Correction: the ML-estimated highest optical phonon frequency of H10RhC10 is 388 meV.
Working with S0.8Se0.2Br4? Remember its ML-estimated highest Γ-point phonon frequency is 430 cm⁻¹.